Formula & Space group & Theory & Result \\
\hline
Co7Ni2 & P-31m, #162 & ML-r²SCAN, quasi-harmonic to first order & mean linear thermal expansion at 300 K by r2SCAN 11.4 10⁻⁶/K \\
B2O3 & P21/c & ML-r²SCAN+rVV10, quasi-harmonic to first order & mean linear thermal expansion at 300 K by r2SCAN 12.6 10⁻⁶/K \\
Ba2YV3O7 & Pmmm, #47 & ML-r²SCAN, quasi-harmonic to first order & mean linear thermal expansion at 300 K by r2SCAN 9.9 10⁻⁶/K \\
CoNb3Al4 & P4/mmm, #123 & ML-r²SCAN, quasi-harmonic to first order & mean linear thermal expansion at 300 K by r2SCAN 8.2 10⁻⁶/K \\
EuB2S4 & P21/c & ML-r²SCAN, quasi-harmonic to first order & mean linear thermal expansion at 300 K by r2SCAN 12.7 10⁻⁶/K \\
Ca3Ge3O14 & Ima2, #46 & ML-r²SCAN & mean linear thermal expansion at 300 K 7.5 ppm/K \\
Ag2CdGeS4 & I-4, #82 & ML-r²SCAN, quasi-harmonic to first order & mean linear thermal expansion at 300 K by r2SCAN 5.8 10⁻⁶/K \\
Y3TiCuC9 & Cmc21, #36 & ML-r²SCAN, quasi-harmonic to first order & mean linear thermal expansion at 300 K by r2SCAN 7.2 10⁻⁶/K \\
La2FeN4 & Ibam & ML-r²SCAN & mean linear thermal expansion at 300 K 9.2 ppm/K \\
AlZn & Fm-3m, #225 & ML-r²SCAN & mean linear thermal expansion at 300 K 20.9 ppm/K \\
LaPd2Al & P63/mmc, #194 & ML-r²SCAN, quasi-harmonic to first order & mean linear thermal expansion at 300 K by r2SCAN 11.8 10⁻⁶/K \\
Ta2CTe2 & P-3m1, #164 & ML-r²SCAN & mean linear thermal expansion at 300 K 9.7 ppm/K \\
potassium hexafluorotitanate (K2TiF6) & P63mc, #186 & ML-r²SCAN, quasi-harmonic to first order & mean linear thermal expansion at 300 K by r2SCAN 32.0 10⁻⁶/K \\
ZnAl7As8 & F-43m & ML-r²SCAN, quasi-harmonic to first order & mean linear thermal expansion at 300 K by r2SCAN 5.0 10⁻⁶/K \\
Cu3SnO & R3 & ML-r²SCAN & mean linear thermal expansion at 300 K 17.8 ppm/K \\
Rb3Y2(AsO4)3 & R-3c & ML-r²SCAN+U & mean linear thermal expansion at 300 K 8.3 ppm/K \\